Learned estimates of DFT results:

[ML-r²SCAN] O4SnSr2 (Imma, No. 74): static relative permittivity = 10.5
[an ML model of a dielectric-dependent hybrid+SOC] Ba0.5Pb0.5SnO3/PbZrO3 interface (substrate: PbZr0.5Hf0.5O3(001)) (remark: this method failed a lab check): conduction band step from Ba0.5Pb0.5SnO3 to PbZrO3 = 1.34 eV
[ML-r2SCAN+rVV10] AlHfO6P (C2/m, No. 12): estimated energy gap = 4.76 eV
[ML-r²SCAN] TiCu/diamond(110): interfacial energy per unit area (γ_int) = 2.37 J/m^2
[ML-r²SCAN] C27Nb26 (Fm-3m, No. 225): shear modulus = 210 GPa
[ML-HSE06 on a learned potential's paths] BaO5Zr2 (Pnma, No. 62), Ba vacancy diffusion, ion charge: 2, path: the easiest: activation barrier for hopping = 1.61 eV
[ML-HSE] CsHf6O13Rb (Cm, No. 8), Ca incorporated on the Rb sublattice (Ca_{Rb}) (remark: further charges may be stable): (0/−) thermodynamic transition level above the valence band edge = 5.62 eV
[ML-HSE] Sr2GeO4 (Fddd), Sn on O's site (remark: further charges may be stable): (+/0) thermodynamic transition level above the valence band edge = 3.21 eV
[ML-r²SCAN] Ni5Ga3/AlP(110): interfacial energy per unit area (γ_int) = 1.01 J/m^2
[ML-r2SCAN with HSE06's shift] amorphous silicon tungsten strontium oxynitride (W/(Si+W+Sr) = 0.25, Sr/(Si+W+Sr) = 0.03, N/(N+O) = 0.48) (remark: a learned potential made the glass; this method failed a lab check): estimated Tauc band gap = 3.54 eV
[ML-r2SCAN+rVV10] SnSe monolayer supported on Nb2CS2: unrelaxed W_sep = 0.43 J/m^2
[ML-PBE0] ordered PbZr0.5Ti0.5O3 (P4mm, No. 99) (remark: without LO-TO splitting): top zone-centre optical mode = 796 cm^-1
[ML-r2SCANh] AgAlBa2Ge4O12 (Amm2, No. 38): high-frequency dielectric constant ε_∞ = 2.94
[ML-r²SCAN] SnTa3S8 (P63mc), (10-10) surface: work function φ = 5.18 eV
[ML-r²SCAN] As2BeSr2 (Ibam, No. 72): formation energy from the elements = -1.12 eV per atom
[ML-r2SCAN+rVV10] a-Ba0.52B0.48O1.24 (remark: a learned potential made the glass): Young's modulus E = 41.7 GPa
[ML-DD-RSH-CAM] O2SrZn (Pnma, No. 62), Li incorporated on the Zn sublattice (Li_{Zn}) (remark: further charges may be stable): (0/−) thermodynamic transition level above the valence band edge = 1.63 eV
[ML-r2SCAN+U] Co3Cr3F10O2 (Pmn21, No. 31), (011) face, from the bulk band edges: ionization energy = 6.19 eV
[ML-GGA-PBEsol] Cu7W (I4/mmm, No. 139): bulk modulus K = 184 GPa
[ML-r²SCAN] Co with Ti in solid solution (800 K): intergranular segregation free energy = -0.35 eV
[ML-r²SCAN] ordered TiRh2Ge0.5Si0.5 (Amm2, No. 38): unscreened plasma frequency = 2.82 eV
[ML-r²SCAN] Hf2Sn3Bi (I41/amd): formation energy from the elements = -0.21 eV per atom
[ML-r²SCAN] AgBa4Sr (C2/c, No. 15), (201) face: surface formation energy = 0.32 J/m^2
[ML-r2SCAN with HSE06's shift] amorphous aluminum silicon oxynitride (Si/(Al+Si) = 0.42, N/(N+O) = 0.37) (remark: a learned potential made the glass; this method failed a lab check): estimated Tauc band gap = 5.12 eV
[ML-r2SCAN+rVV10 with HSE06 band edges] rhombohedral InF3(01-12)/tetragonal Sr2TiO4(001) heterojunction: valence band step from Sr2TiO4 to InF3 = -4.92 eV
[ML-r2SCAN+rVV10] Hf2KS3 (R-3m, No. 166): bulk modulus K = 80 GPa
[ML-r2SCAN+rVV10 with HSE06 band edges] monolayer Bi2Te3 on ZrTe2 (remark: this method failed a lab check): Schottky barrier height for electrons = -0.07 eV
[ML-r2SCAN+rVV10] SbAsTe3 (C2/m), (001) surface: work function φ = 4.68 eV
[ML-r2SCAN+rVV10] ordered Rb0.5K0.5ZnSb (P1, No. 1): estimated energy gap = 0.70 eV
[ML-r2SCAN and PBEsol+U] CaNiAg2SnTe2S4 (P21/c): static relative permittivity = 24.0
[ML-r2SCAN+rVV10 with HSE06 band edges] hexagonal MoS2(0001)/trigonal Pr2O2S(0001) heterojunction, fit 2 (remark: 4f levels left out): valence band step from Pr2O2S to MoS2 = 0.18 eV
[ML-r²SCAN] YTaMo2P2N (C2/m): intrinsic resistivity at 300 K = 64 micro-ohm cm